Predictions of a model fitted to DFT for materials that may not exist (not first-principles results).

When the tetragonal As1 Cd1 F1 Sr1 (1 0 1) surface (space group P4/nmm, #129) (from the bulk band edges) is calculated with ML-HSE06, the ionization potential is 3.84 eV.

When the monoclinic B2 O6 Sn1 Sr2 (2 0 -1) surface (space group C2/m, #12) (from the bulk band edges) is calculated with ML-r2SCAN+U, the ionization potential is 5.35 eV.

We ran ML-r2SCAN+rVV10 on the orthorhombic Ba1 P14 Zn1 (0 0 1) surface (space group Pnma, #62) (from the bulk band edges) and found that its ionization potential is 4.93 eV.

We ran ML-r2SCAN on the monoclinic Ga1 O3 Rb3 (1 0 0) surface (space group P2₁/c, #14) (from the bulk band edges) and found that its ionization potential is 2.87 eV.

We ran ML-r2SCAN+rVV10 on the tetragonal Ag1 Cs1 Mo1 S4 (0 0 1) surface (space group P4/n, #85) (from the bulk band edges) and found that its ionization potential is 5.03 eV.

We ran ML-HSE06 on the (105) surface of Sr3Ca2O5 (space group Immm) (from the bulk band edges) and found that its ionization potential is 4.53 eV.

When the monoclinic TeBr·2H₂O (1 0 0) surface (space group P2₁/c, #14) (from the bulk band edges) is calculated with ML-HSE06, the ionization potential is 6.17 eV.

We ran ML-HSE06 on the γ-LiIO₃ (1 1 0) surface (from the bulk band edges) and found that its ionization potential is 7.66 eV.